Rough figures, taken from calculations and perturbed at random

{"compound": "rutile germanium(IV) oxide", "system": "oxygen divacancy", "method": "approximate HSE06", "complex binding energy for V_O^{×} + V_O^{••} ⇌ (V_O-V_O)^{••} (positive means attraction) [eV]": 1.78}